Predictions of a model fitted to DFT for real and hypothetical materials

Calculations on TiN(100)/1L PtSe₂ with ML-r2SCAN+rVV10 with HSE06 band edges (remark: this method failed a lab check) yield an n-type Schottky barrier height of 0.49 eV.